Learned estimates of DFT results for materials that may not exist.

hexagonal Pt12Ga6Zn3Zr7Lu3 in No. 186 by ML-r2SCAN meta-GGA → predicted band gap with spin-orbit coupling 0.0 eV
tetragonal Al4Co2Mn in No. 139 by ML-r2SCAN meta-GGA → magnon bandwidth 407 meV